# Learned estimates of DFT results for possibly hypothetical materials (not first-principles results)

hexagonal NaBa$_{3}$O [P6$_{3}$/mmc, no. 194], (10-12) face
functional: ML-r²SCAN
E$_{surf}$: 0.26 J/m²